PbO (space group Pbcm), Sn on Pb's site, in the growth that favours it most by ML-r2SCAN+rVV10 with HSE06 band edges (remark: further charges may be stable) => formation energy with Fermi level in mid gap 0.41 eV
CaCd₂Sb₂ (calcium cadmium antimonide) (space group P3̄m1), Zn interstitial by an ML model of the study of a defect (r2SCAN+rVV10, against HSE06's band edges) (remark: further charges may be stable) => defect's formation energy in mid-gap, under the growth that favours it 1.59 eV
F₂Zn(H₂P₂O₇)₂·2H₂O (space group P1̄), H monovacancy, at the allowed chemical potentials that minimize its formation energy by ML-r2SCAN with HSE06 band edges (remark: further charges may be stable) => formation energy with Fermi level in mid gap -0.02 eV
As2O2Se (space group R-3m), interstitial Na by an ML model of the study of a defect (r2SCAN+rVV10, against HSE06's band edges) (remark: further charges may be stable) => defect's formation energy in mid-gap, under the growth that favours it 1.62 eV
ordered AlSb₀.₂₅As₀.₇₅ (space group P4̄3m), O incorporated on the As sublattice, at the allowed chemical potentials that minimize its formation energy by ML-r2SCAN+rVV10 with HSE06 band edges (remark: further charges may be stable) => formation energy with Fermi level in mid gap 2.74 eV
SiS₂ (space group P4/nmm), B incorporated on the Si sublattice by an ML model of the study of a defect (r2SCAN+rVV10, against HSE06's band edges) (remark: further charges may be stable) => defect's formation energy in mid-gap, under the growth that favours it 0.67 eV
Cu₂ZnGeS₃Se (space group Cm), Rh incorporated on the Cu sublattice, at the allowed chemical potentials that minimize its formation energy by ML-r2SCAN+rVV10 with HSE06 band edges (remark: further charges may be stable) => formation energy with Fermi level in mid gap 2.33 eV
AgBiP₂S₆ (space group P1̄), F incorporated on the S sublattice, at the allowed chemical potentials that minimize its formation energy by ML-r2SCAN+rVV10 with HSE06 band edges (remark: further charges may be stable) => formation energy with Fermi level in mid gap 0.54 eV
CuZn₂GaTe₄ (copper zinc gallium telluride) (space group I4̄2m), antisite Zn on the Ga sublattice, at the allowed chemical potentials that minimize its formation energy by ML-r2SCAN with HSE06 band edges (remark: further charges may be stable) => formation energy with Fermi level in mid gap -0.25 eV
Cs-Au-Bi compound Cs₃Au₃Bi₂ (space group Ibam), Ba incorporated on the Cs sublattice by an ML model of the study of a defect (r2SCAN, against HSE06's band edges) (remark: further charges may be stable) => defect's formation energy in mid-gap, under the growth that favours it 0.45 eV
ZnGa₂Se₄ (zinc gallium selenide) (space group P4̄2m), S incorporated on the Se sublattice, at the allowed chemical potentials that minimize its formation energy by ML-r2SCAN+rVV10 with HSE06 band edges (remark: further charges may be stable) => formation energy with Fermi level in mid gap 0.09 eV
Pb₃SnO₆ (lead tin oxide) (space group R3), O self-interstitial by an ML model of the study of a defect (r2SCAN, against HSE06's band edges) (remark: further charges may be stable) => defect's formation energy in mid-gap, under the growth that favours it 1.32 eV